At the ML-HSE06 with spin–orbit coupling level, the junction between Si0.9375Ge0.03125Ga0.03125 and Ge (substrate: InP(001)) (remark: this method failed a lab check) shows an electron barrier from the first layer into the second of 0.40 eV.

At the ML model of the study of adsorption in HSE06+D4 (starting from r2SCAN's structures) level, the (-111) surface of Co27Se32 [P-1] shows an adsorption energy of H by HSE06+D4 of -0.26 eV.

According to ML-r2SCAN+U+rVV10, Ca2Ga6Ni4O15 [P1] has a mean electron mass of 0.36 electron masses.

At the ML-r2SCAN+rVV10 level, LuO(BrO3) [Aem2] shows a mean electron mass of 1.12 electron masses.

According to ML-HSE06 with spin–orbit coupling, GaAs0.375Sb0.625/In0.3125Al0.6875As on In0.25Ga0.75As(001) (remark: this method failed a lab check) has an electron barrier from the first layer into the second of 0.14 eV.

At the ML-DD-RSH-CAM level, F on S's site in TeS [P1] (remark: further charges may be stable) shows a transition level above valence band (0/-1) of 0.77 eV.

At the ML-r2SCANh level, RbK2GdNb2O8 [P-3m1] (remark: without LO-TO splitting) shows a top optical phonon of 933 cm⁻¹.

According to ML-r2SCAN+rVV10, quasi-harmonic to first order, Na2AsTe [I-42d] has a mean linear thermal expansion at 300 K by r2SCAN of 27.5 10⁻⁶/K.